Estimated by a model fitted to DFT

{"compound": "wurtzite GaN", "system": "Ba_Ga–V_Ga pair with charge -4", "method": "estimated HSE06", "activation energy for migration [eV]": 2.71}
{"compound": "zinc-blende BAs", "system": "Re_i [+2]", "method": "estimated r2SCAN", "kinetic barrier to long-range diffusion [eV]": 2.1}
{"compound": "InGaZnO4", "space_group": "P2/m", "system": "Y migration by the interstitial mechanism, ordered crystalline, charge +3", "method": "ML-r2SCAN", "rate-limiting migration barrier [eV]": 1.49}
{"compound": "MgO", "system": "S_i [-2], rock-salt", "method": "estimated r2SCAN", "migration barrier [eV]": 1.7}
{"compound": "ZrO2", "space_group": "P42/nmc", "system": "Zr-site C with an adjacent Zr vacancy [-4], tetragonal", "method": "ML-estimated r2SCAN", "long-range migration barrier [eV]": 2.87}
{"compound": "TaC", "space_group": "Fm-3m", "system": "Sn hopping via vacancies, rock-salt, on C's site, paired with a vacancy of C", "method": "ML-predicted r2SCAN", "migration barrier [eV]": 4.29}
{"compound": "SiC", "space_group": "P63mc", "system": "hydrogen migration by the vacancy mechanism, 4H, on Si's site, paired with a vacancy of Si, charge +1", "method": "ML-HSE06", "migration barrier [eV]": 4.01}
{"compound": "La2O3", "space_group": "P-3m1", "system": "Pd migration by the interstitial mechanism, hexagonal, charge +2", "method": "surrogate r2SCAN", "migration barrier [eV]": 1.52}
{"compound": "bixbyite Y2O3", "system": "interstitial Mn atoms [0]", "method": "ML-predicted HSE06", "migration energy [eV]": 0.77}
{"compound": "LiTaO3", "system": "diffusing Zr interstitials with charge +2, rhombohedral", "method": "ML-predicted HSE06", "rate-limiting migration barrier [eV]": 2.22}
{"compound": "ZnTe", "space_group": "F-43m", "system": "interstitial Hf atoms with charge +2, zinc-blende", "method": "surrogate r2SCAN", "migration barrier [eV]": 1.46}
{"compound": "Ta", "system": "Mg(Ta) diffusing via V(Ta), bcc", "method": "ML-predicted r2SCAN", "migration barrier [eV]": 0.79}
{"compound": "SnO2", "space_group": "P42/mnm", "system": "interstitial Cr in charge state +2, rutile", "method": "estimated r2SCAN", "kinetic barrier to long-range diffusion [eV]": 1.04}
{"compound": "ZrSiO4", "space_group": "I41/amd", "system": "N_O–V_O complex with charge +3, zircon-type", "method": "ML-predicted r2SCAN", "energy barrier for diffusion (excluding formation) [eV]": 2.03}
{"compound": "Y3Al5O12", "space_group": "Ia-3d", "system": "interstitial Sn atoms in the 0 charge state, garnet", "method": "ML-estimated HSE06", "activation energy for migration [eV]": 0.7}
{"compound": "NiSi2", "space_group": "Fm-3m", "system": "As on Ni moving with a neighbouring V_Ni, fluorite-type", "method": "ML-estimated r2SCAN", "migration barrier [eV]": 2.98}
{"compound": "GeO2", "system": "+1 state of P_int, rutile", "method": "ML-estimated r2SCAN", "migration enthalpy [eV]": 1.67}
{"compound": "rutile TiO2", "system": "Pd interstitial, q = 0", "method": "ML-estimated r2SCAN", "rate-limiting migration barrier [eV]": 0.7}
{"compound": "rhombohedral LaAlO3", "system": "mobile interstitial Mo carrying total charge +4", "method": "surrogate r2SCAN", "hopping barrier for long-range diffusion [eV]": 2.47}
{"compound": "ZnSe", "system": "diffusing Pd interstitials [+1], zinc-blende", "method": "surrogate r2SCAN", "migration barrier [eV]": 0.27}
{"compound": "GaSb", "space_group": "F-43m", "system": "vacancy-mediated Ti diffusion, zinc-blende, on Ga's site, paired with a vacancy of Ga, charge -4", "method": "estimated r2SCAN", "diffusion barrier [eV]": 2.11}
{"compound": "SrTiO3", "system": "Se_O-V_O pair with charge +2, tetragonal", "method": "surrogate r2SCAN", "hopping barrier for long-range diffusion [eV]": 1.21}
{"compound": "rhombohedral YOF", "system": "Na on Y moving with a neighbouring V_Y in charge state -5", "method": "ML-estimated r2SCAN", "long-range migration barrier [eV]": 2.64}
{"compound": "C", "system": "interstitial Mg atoms with charge 0, diamond-cubic", "method": "estimated HSE06", "diffusion barrier [eV]": 2.37}